# A fitted model's guesses for possibly hypothetical materials

Y2Ni2Sn (Immm) was studied in ML-r²SCAN, where its energy of formation equals -0.6 eV per atom.